Crystal & Symmetry & Case & Functional & Result \\
\hline
monoclinic SrCaSn$_2$S$_4$ & P2/m & - & ML-r2SCAN+rVV10 & Θ$_D$ 324 K \\
monoclinic CdCu$_2$S$_3$ & Cc & at 300 K & ML-r2SCAN & thermal-conductivity-weighted median phonon lifetime 45 ps \\
orthorhombic Y$_4$CrAu$_2$ & Cmcm & - & ML-r2SCAN+rVV10 & plasmonic quality factor −ε$_1$/ε$_2$ at 633 nm 0.2 \\
orthorhombic CaPtIn & Cccm & - & ML-r2SCAN & spectral position of the reflectivity minimum 453 nm \\
La4InSn3Ge3Ir5Pd4 & I4/mmm & - & ML-r2SCAN & speed of longitudinal sound waves 4.2 km s⁻¹ \\
orthorhombic CsGeF$_3$ & Immm & - & ML-r2SCAN+rVV10 & predicted direct gap E$_g$,dir with spin-orbit coupling included 3.7 eV \\
monoclinic Na$_3$Y$_4$AgC$_8$O$_{24}$ & C2 & at 300 K & ML-r2SCAN & anharmonic phonon linewidth as a percentage of phonon frequency (weighted by heat capacity) 5.7 \\
tetragonal HfZr$_2$TiPd$_2$ & P4mm & - & ML-r2SCAN & elastic stiffness C44 68 GPa \\
cubic Mn$_2$CoSi & F$\bar{4}$3m & - & ML-r2SCAN & E$_{coh}$ 4.3 eV per atom \\
hexagonal C$_6$H$_6$N$_9$Li$_3$O$_3$ & P$\bar{6}$2c & - & ML-r2SCAN+rVV10 & speed of longitudinal sound waves 5.5 km s⁻¹ \\
orthorhombic BaNaLaSe$_2$S & Cmcm & - & ML-r2SCAN shifted to the HSE06 gap & direct optical absorption coefficient α at λ = 589 nm 0 per μm \\
tetragonal Cs$_2$CuSiO$_4$ & I$\bar{4}$ & - & ML-HSE06 & predicted minimum direct energy gap 3.5 eV \\